Rough figures, taken from calculations and perturbed at random

Crystal	Case	Functional	Remark	Double acceptor level (−1/−2) above E_v [eV]
GaAs (gallium arsenide)	B-Ga pair (BGa–GaAs)	approximate HSE06	B_Ga–Ga_As(-2) can rearrange into a lower defect; B_Ga–Ga_As can rearrange into a lower defect	1.11